Surrogate-model predictions

Q: What does ML-estimated HSE06 give for a nearest-neighbor pair of a lithium interstitial and tellurium in place of one silicon atom in silicon?
A: The neutral-state association energy is 0.43 eV.

Q: What does ML-HSE06 give for one C atom in an interstitial position immediately neighbouring the F-on-O substitution in monoclinic HfO2 (remark: shallow levels aren't counted)?
A: The location of ε(+2/+1) above the valence band edge is 2.8 eV.

Task: estimate the ML-estimated HSE06 result for a nearest-neighbor pair of interstitial oxygen and selenium substituting for oxygen in θ-Al2O3.
Answer: binding energy with pair and constituents neutral 0.95 eV

Q: What does surrogate HSE06 give for a nearest-neighbor pair of a lithium interstitial and aluminum replacing a silicon atom in 4H-SiC?
A: The binding energy, neutral complex from neutral partners is 3.74 eV.

Q: What does ML-estimated HSE06 give for the La_Ga-Na_Ga complex in β-Ga2O3?
A: The energy lowering upon pairing, La_Ga(0) + Na_Ga(0) → La_Ga–Na_Ga(0) is 0.63 eV.

Task: estimate the ML-estimated r2SCAN result for interstitial As diffusion in AlN (P63mc) (wurtzite, charge +1).
Answer: rate-limiting migration barrier 1.21 eV

Task: estimate the ML-predicted HSE06 result for a nearest-neighbor pair of a V_Si vacancy and Cl in place of one N atom in orthorhombic Si2N2O.
Answer: Fermi-level-dependent binding energy at the valence band's top 2.43 eV

Q: What does ML-predicted HSE06 give for the first-neighbour pair formed by an empty Ga lattice site and W substituting for Ga in wurtzite GaN (remark: shallow levels aren't counted)?
A: The (+1/0) level measured from the valence band maximum is 1.14 eV.

Q: What does ML-predicted HSE06 give for a complex of sulfur in place of one oxygen atom and a tin atom occupying a zirconium site in monoclinic ZrO2?
A: The stabilization energy of the pair in S_O(0) + Sn_Zr(0) → S_O–Sn_Zr(0) is 0.64 eV.

Q: What does ML-HSE06 give for interstitial K with Ti on the Ge sublattice as its nearest neighbour in α-quartz GeO2 (P3121) (remark: shallow levels aren't counted)?
A: The +1/-1 thermodynamic level below the CBM is 0.68 eV.

Task: estimate the ML-r2SCAN result for the +1 state of diffusing Mo interstitials in ZnS (zinc-blende).
Answer: energy barrier for diffusion (excluding formation) 0.8 eV

Q: What does ML-predicted HSE06 give for lithium substituting for zinc next to tungsten in place of one zinc atom in ZnTe (F-43m)?
A: The charge-conserving binding energy for Li_Zn(-1) + W_Zn(0) → Li_Zn–W_Zn(-1) is 0.08 eV.